| crystal | symmetry | method | mean electron mass [m_e] |
|---|---|---|---|
| CsMgPO4 | P21/m | ML-r2SCAN | 0.47 |
| SrB2O3(OH)2 | #4 | ML-r2SCAN | 0.56 |